Predictions of a model fitted to DFT:

| Crystal | Space group | System | Functional | Remark | Result |
|---|---|---|---|---|---|
| TaTi2Cr7Co14Mo15 | #160 | - | ML-DFT-r2SCAN | - | G-modulus 111 GPa |
| Lu3InSe2 | #71 | - | ML-DFT-r2SCAN | - | resistivity ρ at 300 K 28.6 uOhm cm |
| SmZrO2N | Pmn21 | - | ML-DD-RSH-CAM | 4f levels left out | predicted VBM–CBM gap 4.27 eV |
| non-crystalline Sb46Te24Ge18Se12 | - | - | ML-r²SCAN+rVV10 | a learned potential made the glass | formation energy 0.05 eV per atom |
| YAcO2Te | #11 | Mg dopant on an Y site (MgY), at the allowed chemical potentials that minimize its formation energy | ML-r²SCAN with HSE06 band edges | further charges may be stable | E_form (E_F at midgap) 0.48 eV |
| Pb0.5Ba0.5TiO3/Ba0.5Sr0.5Zr0.75Sn0.25O3 heterojunction, strained to SrTiO3 (001) | - | - | an ML model of a dielectric-dependent hybrid + SOC | this method failed a lab check | E_c(second layer) - E_c(first layer) 2.13 eV |
| KSrCl3 | #62 | - | ML-DFT-HSE06 | - | predicted VBM–CBM gap 6.76 eV |
| MgPdIn2 | Cmcm | - | ML-PBEsol + SOC | - | resistivity ρ at 300 K 13.0 uOhm cm |
| Y4PtTe2S | P2/m | - | ML-r²SCAN+rVV10 | - | predicted VBM–CBM gap 0.00 eV |
| Cu on amorphous ZrO2 | - | - | ML-DFT-r2SCAN | a learned potential made the glass | W_sep (unrelaxed) 1.18 J/m2 |
| LiInMo3O8 | #156 | H at an interstitial site (H(i)) | ML-r²SCAN with HSE06 band edges | further charges may be stable | (0/+1) CTL above the VBM 1.44 eV |
| CoPb2As3 (100) | #63 | - | an ML model of the study of adsorption in HSE06+D4 (starting from r²SCAN+rVV10's structures) | - | HSE06-D4 adsorption energy of CO -0.48 eV |
| SiO2/HfO2 (amorphous, oxide dipole layer with Ga/Ra = 75/25) | - | - | ML-DFT-r2SCAN | a learned potential made the glass; this method failed a lab check; the HfO2 is largely crystalline | change in threshold voltage -0.373 V |
| HfW4Te8 | #216 | - | ML-r²SCAN+rVV10 | - | effective mass (holes) 2.10 m_e |
| amorphous W43Si37Zr20 oxide | - | - | ML-r²SCAN+rVV10 | a learned potential made the glass | density (d) 4.33 g/cm³ |
| MnMgO2 | P3121 | - | ML-r²SCAN0 | - | ε(0) 7.7 |
| Nb4N5 on GaN(10-10) | - | - | ML-r²SCAN with HSE06 band edges | this method failed a lab check | n-type barrier height 0.76 eV |
| SrMg2N2(0001) (P-3m1) on CdZnTe2(100) (P-4m2) [zincblende (110)] | - | - | ML-r²SCAN+rVV10 | this method failed a lab check | W_sep 0.53 J/m2 |
| non-crystalline Se48Cu33S11As8 | - | - | ML-r²SCAN+rVV10 | a learned potential made the glass | E-modulus 29.2 GPa |
| Mo15Se19 (10-10) | #176 | - | ML-RPBE | - | H adsorption energy (RPBE) 0.13 eV |
| BaNi4TlAs4 | #65 | - | ML-DFT-r2SCAN | - | plasma frequency ω_p 3.80 eV |
| CaZnF4(112) (I4_1/a) on Li3Sb(110) (Fm-3m) | - | - | ML-r²SCAN+rVV10 | this method failed a lab check | W_sep 1.43 J/m2 |
| Li2GeS3 | #36 | Ge antisite on the S site (GeS) | ML-DFT-HSE06 | further charges may be stable | (-1/0) CTL above the VBM 2.37 eV |
| Rh(111)/single-layer ZrS3 contact | - | - | ML-r²SCAN+rVV10 with HSE06 band edges | this method failed a lab check | n-type barrier height 0.34 eV |
| MgCd2Te3 | #9 | - | ML-r²SCAN, over all directions | - | electron band mass 0.141 m_e |
| Na2HgO2 (101) | #139 | from the bulk band edges | ML-DFT-r2SCAN | - | E_vac − E_VBM 4.04 eV |
| Ge2Si5As5 | #10 | - | ML-DFT-r2SCAN | - | predicted VBM–CBM gap 1.06 eV |
| Ba24Sn3IrO4 | #162 | - | ML-r²SCAN+rVV10 | - | predicted VBM–CBM gap 0.00 eV |
| Bi2In4S9 | #165 | Mg dopant on an In site (MgIn) | ML-DFT-HSE06 | further charges may be stable | (-1/0) CTL above the VBM 0.03 eV |
| LaSc4Mg5 (103) | #123 | - | ML-DFT-r2SCAN | - | WF 3.55 eV |
| Mg2PdAu6 | #12 | - | ML-DFT-r2SCAN | - | plasma frequency ω_p 6.32 eV |
| AgNb0.25Ta0.75O3/AgTaO3 heterojunction, strained to KTaO3 (001) | - | - | an ML model of a dielectric-dependent hybrid + SOC | this method failed a lab check | E_c(second layer) - E_c(first layer) 0.29 eV |